Estimates for ideal, clean interfaces

1. P-3m1 Cs2PtC2(10-10) on Pbca HfO2(011): ML-r2SCAN+rVV10 work of separation 0.9 J/m²
2. CaSc2O4(100) [Pnma]/SiC(111)B [F-43m] stack: ML-r2SCAN+rVV10 work of separation 1.9 J/m²
3. CsHgF3(100) [Pm-3m]/Tm2O2S(0001) [P-3m1] stack: ML-r2SCAN+rVV10 work of separation 1.1 J/m²
4. Hf3Ge2(100) [P4/mbm]/BaS(100) [Fm-3m] stack: ML-r2SCAN+rVV10 (remark: this method failed a lab check: work of separation) work of separation 1.1 J/m²
5. Ti2N(110) [P42/mnm]/MoSi2(101) [I4/mmm] stack: ML-r2SCAN+rVV10 work of separation 4.6 J/m²
6. NbN(10-10) [P-6m2]/TiO2(110) [P42/mnm] stack: ML-r2SCAN+rVV10 (remark: this method failed a lab check: work of separation) work of separation 0.8 J/m²
7. Pt2Si(101) [I4/mmm]/HoTl(111) [Pm-3m] stack: ML-r2SCAN+rVV10 work of separation 3 J/m²
8. I4/mmm Pt2Si(112) on P63/mmc Li3P(10-10): ML-r2SCAN+rVV10 (remark: this method failed a lab check: work of separation) work of separation 1.8 J/m²
9. YPt3(110) [Pm-3m]/ZnGa2O4(110) [Fd-3m] stack: ML-r2SCAN+rVV10 (remark: this method failed a lab check: work of separation) work of separation 2 J/m²
10. Pm-3m LaSn3(110) on P-6m2 MoP(0001): ML-r2SCAN+rVV10 work of separation 3.3 J/m²
11. Pnma IrGe(011) on I4/m Nb5Te4(110): ML-r2SCAN+rVV10 work of separation 1.3 J/m²
12. Pbam Ca2SnO4(010) on Cmcm CsCuO(110): ML-r2SCAN+rVV10 work of separation 1 J/m²